Machine-learning estimates, not calculations

| Formula | Space group | System | Theory | Migration barrier [eV] |
|---|---|---|---|---|
| θ-Al₂O₃ | C2/m, no. 12 | Seᵢ diffusion, q=0 | ML-estimated r2SCAN meta-GGA | 0.19 |
| anatase TiO₂ | I4₁/amd, no. 141 | Niᵢ diffusion, q=+1 | ML-estimated r2SCAN meta-GGA | 0.76 |